Machine-learning estimates, not calculations

ML-estimated r2SCAN+rVV10 run on HoRh(110) [Pm-3m] on top of TiO2(110) [P42/mnm] (remark: this method failed a lab check: work of separation) finished: work of separation per unit area = 2.14 J/m²
ML-estimated r2SCAN+rVV10 run on SrGa4(112) [I4/mmm] on top of NbPd3(001) [I4/mmm] finished: work of separation per unit area = 2.98 J/m²
ML-estimated r2SCAN+rVV10 run on P-4m2 AlGaAs2(100) [zincblende (110)] on Fm-3m LiBr(110) finished: work of separation per unit area = 0.8 J/m²
ML-estimated r2SCAN+rVV10 run on P63/mmc Cd(0001) on P63/mmc MoSe2(0001) (remark: this method failed a lab check: work of separation) finished: work of separation per unit area = 0.48 J/m²
ML-estimated r2SCAN+rVV10 run on P6/mmm ThIr5(11-21) on R-3m RbLaSe2(0001) (remark: this method failed a lab check: work of separation) finished: work of separation per unit area = 0.46 J/m²
ML-estimated r2SCAN+rVV10 run on Ag2SO4(001) [Fddd] on top of ZnSe(110) [F-43m] finished: work of separation per unit area = 0.6 J/m²
ML-estimated r2SCAN+rVV10 run on Fd-3m NdMg2(100) on I-4m2 KGa3(112) (remark: this method failed a lab check: work of separation) finished: work of separation per unit area = 1.87 J/m²
ML-estimated r2SCAN+rVV10 run on WSi2(001) [I4/mmm] on top of BaWO4(001) [I41/a] (remark: this method failed a lab check: work of separation) finished: work of separation per unit area = 1.1 J/m²
ML-estimated r2SCAN+rVV10 run on Bi4Si3O12(110) [I-43d] on top of BaSnF6(01-12) [R-3] finished: work of separation per unit area = 0.56 J/m²
ML-estimated r2SCAN+rVV10 run on AlInN2(100) [Pmc21] [wurtzite (11-20)] on top of Cu2HgGeS4(001) [I-42m] finished: work of separation per unit area = 1.28 J/m²
ML-estimated r2SCAN+rVV10 run on Pm-3m TiRe(110) on R-3 BiI3(01-12) (remark: this method failed a lab check: work of separation) finished: work of separation per unit area = 2.12 J/m²
ML-estimated r2SCAN+rVV10 run on YSi2(103) [I41/amd] on top of SrHg(110) [Pm-3m] finished: work of separation per unit area = 1.38 J/m²
ML-estimated r2SCAN+rVV10 run on NbO(100) [Pm-3m] on top of LuMg(100) [Pm-3m] finished: work of separation per unit area = 2.63 J/m²
ML-estimated r2SCAN+rVV10 run on Pm-3m TmIn3(100) on Fm-3m Al(111) finished: work of separation per unit area = 1.69 J/m²
ML-estimated r2SCAN+rVV10 run on Cu2CdGeTe4(110) [I-42m] on top of Xe(100) [Fm-3m] finished: work of separation per unit area = 0.14 J/m²
ML-estimated r2SCAN+rVV10 run on Co(111) [Fm-3m] on top of ZrMo2(100) [Fd-3m] finished: work of separation per unit area = 4.03 J/m²